* MgSiTeO6 (P312): ML-DFT (r2SCAN) hole mass 5 m_e
* scandium oxysulfide (Sc$_{2}$O$_{2}$S) (P6$_{3}$/mmc): ML-DFT (r2SCAN) hole mass 0.9 m_e
* K2Na2MgCdSi2S8 (C2/c): ML-r²SCAN+rVV10 hole mass 3.0 m_e
* Sn$_{3}$MoO$_{6}$ (P6$_{3}$): ML-r²SCAN+rVV10, averaged at 300 K mean hole mass 2.2 mₑ
* K$_{3}$PaSe$_{8}$ (I$\bar{4}$2m): ML-r²SCAN+rVV10 hole mass 1.2 m_e
* YAg3PdO4 (C2/m): ML-DFT (r2SCAN) hole mass 1.7 m_e
* Al$_{5}$Ga$_{3}$Te$_{10}$As$_{2}$ (P$\bar{3}$m1): ML-r²SCAN+rVV10 hole mass 0.9 m_e
* InAl$_{2}$Sb$_{3}$ (P$\bar{4}$m2): ML-r²SCAN+rVV10 hole mass 0.4 m_e